| compound | space group | case | theory | result |
|---|---|---|---|---|
| CuHf4S8 | F-43m | (110) surface | an ML model of the study of adsorption in HSE06 (starting from r2SCAN's structures) | CO adsorption energy (HSE06) -0.90 eV |
| LiLa3Mg2Ag3As6(10-11) surface | P-3m1, trigonal | - | ML-RPBE | E_ad of H using RPBE -0.22 eV |
| chalcopyrite-type BeSiP2(1 1 0) surface | - | - | an ML model of the study of adsorption in HSE06+D4 (starting from r2SCAN's structures) | energy of adsorption of OH from the D4-corrected HSE06 hybrid functional -0.56 eV |
| Sm4AuCu3 | Pmm2 | (001) surface | ML-RPBE | CO adsorption energy (RPBE) -1.20 eV |
| yttrium palladium arsenide Y5Pd2As | I4/mcm, tetragonal | (2 1 1)-oriented surface | ML-r²SCAN | hydrogen adsorption energy calculated with the r²SCAN functional -1.15 eV |
| barium strontium manganese oxide BaSr2MnO5 | I4/mcm, tetragonal | (1 0 3)-oriented surface | an ML model of the study of adsorption in HSE06 (starting from r2SCAN's structures) | E_ad of H using HSE06 -1.59 eV |
| iron gallium silicide Fe3Ga3Si2 | P-1, triclinic | (0 0 1)-oriented surface | ML-RPBE | E_ad of S using RPBE -1.08 eV |
| thorium titanium germanide ThTiGe3 | P63/mmc, hexagonal | (10-10)-oriented surface | ML-BEEF-vdW, on RPBE's structures | BEEF-vdW oxygen adsorption energy E_ads -1.72 eV |
| Fe2Co3 intermetallic | I4/mmm, tetragonal | (1 0 3)-oriented surface | an ML model of the study of adsorption in HSE06+D4 (starting from r2SCAN's structures) | energy of adsorption of H2O from the D4-corrected HSE06 hybrid functional -0.64 eV |
| LaGd3As4O12(0 1 0) surface | Pmmm, orthorhombic | - | an ML model of the study of adsorption in HSE06+D4 (starting from r2SCAN's structures) | energy of adsorption of sulfur from D4-corrected HSE06 0.62 eV |
| Te2Ba3SbO8 | R-3m | (0001) surface | an ML model of the study of adsorption in HSE06+D4 (starting from r2SCAN's structures) | energy of adsorption of hydrogen from D4-corrected HSE06 -0.25 eV |
| YP (yttrium(III) phosphide) | R-3m, rhombohedral | (0001)-oriented surface | ML-RPBE | OH adsorption energy (RPBE) -1.36 eV |
| Zr3BeB5 | P-62m | (10-10) surface | ML-r²SCAN | fluorine adsorption energy calculated with the r²SCAN functional -2.74 eV |
| SbN2Te2(2 0 -1) surface | C2/m, monoclinic | - | ML-r²SCAN | hydrogen adsorption energy calculated with the r²SCAN functional 0.25 eV |
| barium aluminum phosphide Ba3Al3P5 | R-3c, rhombohedral | (0001)-oriented surface | an ML model of the study of adsorption in HSE06 (starting from r2SCAN's structures) | E_ad of H using HSE06 0.51 eV |
| Li7BiO6 | R3 | (11-20) surface | ML-RPBE | CO adsorption energy (RPBE) -0.81 eV |
| PtAg intermetallic | P63/mmc, hexagonal | (0001)-oriented surface | ML-RPBE | E_ad of S using RPBE -0.78 eV |
| In3PS2(0 0 1) surface | Immm, orthorhombic | - | an ML model of the study of adsorption in HSE06 (starting from r2SCAN's structures) | E_ad of H using HSE06 0.35 eV |
| ScPt2Rb | Cmcm | (130) surface | an ML model of the study of adsorption in HSE06+D4 (starting from r2SCAN's structures) | energy of adsorption of CO from the D4-corrected HSE06 hybrid functional -1.80 eV |
| TiZrO4 | P21 | (102) surface | ML-r²SCAN | chlorine adsorption energy calculated with the r²SCAN functional 0.36 eV |
| NiBa3 | Fddd | (111) surface | an ML model of the study of adsorption in HSE06 (starting from r2SCAN's structures) | H2O adsorption energy (HSE06) -0.56 eV |
| Zr4CTe5(0 0 1) surface | C2/m, monoclinic | - | ML-BEEF-vdW, on RPBE's structures | BEEF-vdW nitrogen adsorption energy E_ads 0.28 eV |
| Ba2Zn6Ge3 | P-62m | (10-10) surface | ML-r²SCAN | hydrogen adsorption energy calculated with the r²SCAN functional -0.36 eV |
| MgPt3B | P-62m | (11-20) surface | ML-RPBE | E_ad of Cl using RPBE -1.28 eV |